Estimated by a model fitted to DFT

| Formula | Method | Remark | Work of separation [J/m²] |
|---|---|---|---|
| ZnGa2O4(100) with a WSi2(101) overlayer | surrogate r2SCAN+rVV10 | this method failed a lab check: work of separation | 2.4 |